In contrast, terbium ytterbium chromium oxide (Tb0.5Yb0.5CrO3) has an ML-estimated energy gap of 2.00 electron-volts.
In contrast, TlBaSbS3 has an ML-estimated lattice part of the thermal conductivity of 0.9 W/(m K).
In contrast, Hf2SO2 has an ML-estimated high-frequency relative permittivity of 6.2.
In contrast, TiZrHNb has an ML-estimated Young modulus of 95 GPa.
In contrast, gadolinium praseodymium iron phosphide (Gd0.94Pr0.06Fe4P12) has an ML-estimated energy gap of 0.20 electron-volts.
In contrast, Ga2O6Ca3 has an ML-estimated elastic constant C44 of 56 gigapascals.
In contrast, SrTmCuS3 has an ML-estimated direct bandgap of 2.58 electron volts.
In contrast, CsFe2P2 has an ML-estimated work function Φ of 1.7 eV.